crystal, space group, functional, states at the Fermi level [per eV per atom]
Sc₂Ge₂TeSe, Fmm2, ML-r²SCAN, 0.258
In₄Fe₇, P-6m2, ML-r²SCAN, 0.537
Np4WS, C2/m, ML-r²SCAN, 0.93
Al2Zn2Mo5W, Cm, ML-r²SCAN, 0.375
Rh₆BaSb₂, P4/mmm, ML-r²SCAN, 0.83
IrLa₆Te₅, C2/m, ML-r²SCAN+rVV10, 0.623
Co₆HfGe₆, P6/mmm, ML-r²SCAN, 0.419
La₄LiNaSb₆, Pm, ML-r²SCAN+rVV10, 0.199